Properties predicted by machine learning for known or invented materials

ML-r²SCAN+rVV10 run on P63/mmc Zn(0001) on P4/nmm BaHI(001) finished: interface dipole (ID) = 0.17 eV
ML-r²SCAN+rVV10 run on As2Te3 (100) (C2/m)/La4Ti3O12 (10-14) (R-3) finished: interface dipole (ID) = 0.17 eV
ML-r²SCAN+rVV10 run on As2Te3 (001) (C2/m)/Sr3BiN (110) (Pm-3m) finished: interface dipole (ID) = 2.55 eV
ML-r²SCAN+rVV10 run on NaF (100) (Fm-3m)/Ba2PdF6 (100) (Cmce) finished: interface dipole (ID) = -0.98 eV
ML-r²SCAN+rVV10 run on Au (111) (Fm-3m)/TaON (100) (P2_1/c), lattice match 2 finished: interface dipole (ID) = 0.14 eV
ML-r²SCAN+rVV10 run on LiO (10-10) (P6_3/mmc)/ScAl3N4 (010) (Cm) [wurtzite (11-20)] finished: interface dipole (ID) = -1.70 eV
ML-r²SCAN+rVV10 run on Ta2B (101) (I4/mcm)/Si2CN4 (100) (Aea2) finished: interface dipole (ID) = -1.03 eV
ML-r²SCAN+rVV10 run on I41/amd YSi2(001) on P42/m La2Pd2O5(100) finished: interface dipole (ID) = 1.27 eV
ML-r²SCAN+rVV10 run on Fm-3m Cs2TeBr6(100) on R-3m Sb2Te3(0001) finished: interface dipole (ID) = -0.22 eV
ML-r²SCAN+rVV10 run on Al2O3 (01-12) (R-3c)/NaYS2 (0001) (R-3m) finished: interface dipole (ID) = 1.81 eV
ML-r²SCAN+rVV10 run on FeAs2 (101) (Pnnm)/NaF (100) (Fm-3m), lattice match 2 finished: interface dipole (ID) = 0.87 eV
ML-r²SCAN+rVV10 run on TiNiSn (100) (F-43m)/RuSb2 (110) (Pnnm) finished: interface dipole (ID) = -0.35 eV
ML-r²SCAN+rVV10 run on YOF (0001) (R-3m)/4H SiC (0001)A finished: interface dipole (ID) = -1.44 eV
ML-r²SCAN+rVV10 run on BN (100) (F-43m)/Si (110) (Fd-3m), lattice match 2 finished: interface dipole (ID) = 0.19 eV
ML-r²SCAN+rVV10 run on CdGeAs2 (101) (I-42d)/Ba2NF (10-14) (R-3m) finished: interface dipole (ID) = 2.60 eV
ML-r²SCAN+rVV10 run on GaN (10-10) (P6_3mc)/BaS3 (001) (P-42_1m) finished: interface dipole (ID) = -0.13 eV
ML-r²SCAN+rVV10 run on KBr (100) (Fm-3m)/InSe (0001) (P6_3/mmc) finished: interface dipole (ID) = -0.18 eV
ML-r²SCAN+rVV10 run on Si (110) (Fd-3m)/ZnIn2Se4 (100) (I-4) finished: interface dipole (ID) = -0.48 eV
ML-r²SCAN+rVV10 run on P21/m ZrSe3(001) on Pnma Sb2S3(100) finished: interface dipole (ID) = -0.08 eV
ML-r²SCAN+rVV10 run on IrO2 (100) (P4_2/mnm)/Si (100) (Fd-3m), lattice match 2 finished: interface dipole (ID) = 1.23 eV
ML-r²SCAN+rVV10 run on Sn (110) (I4_1/amd)/AlN (0001)A (P6_3mc), lattice match 3 finished: interface dipole (ID) = 0.75 eV
ML-r²SCAN+rVV10 run on As2O5 (110) (P2_12_12_1)/InSiTe3 (0001) (P-31m) finished: interface dipole (ID) = 1.19 eV
ML-r²SCAN+rVV10 run on SrNbO3 (100) (Pnma)/BiGaO3 (010) (Pcca) finished: interface dipole (ID) = 0.39 eV
ML-r²SCAN+rVV10 run on PbS (100) (Fm-3m)/SbI3 (0001) (R-3) finished: interface dipole (ID) = 0.08 eV
ML-r²SCAN+rVV10 run on P4/nmm LaCuOSe(102) on F-43m InAs(110) finished: interface dipole (ID) = -0.71 eV
ML-r²SCAN+rVV10 run on Te (10-10) (P3_121)/MoO3 (100) (Pnma) finished: interface dipole (ID) = -1.84 eV
ML-r²SCAN+rVV10 run on CoSi2 (110) (Fm-3m)/AlF3 (10-14) (R-3c) finished: interface dipole (ID) = -1.70 eV
ML-r²SCAN+rVV10 run on KH (100) (Fm-3m)/BiOF (001) (P4/nmm) finished: interface dipole (ID) = -0.87 eV
ML-r²SCAN+rVV10 run on C2/m CuAl(11-2) on I-42d CuGaSe2(101) finished: interface dipole (ID) = -0.26 eV
ML-r²SCAN+rVV10 run on LaSeF (10-10) (P6_3/mmc)/HfSiO4 (100) (I4_1/amd) finished: interface dipole (ID) = -0.83 eV
ML-r²SCAN+rVV10 run on TaN (10-10) (P-6m2)/Mg2V2O7 (001) (P-1) finished: interface dipole (ID) = 0.78 eV
ML-r²SCAN+rVV10 run on VN (100) (Fm-3m)/NaI (100) (Fm-3m) finished: interface dipole (ID) = 0.30 eV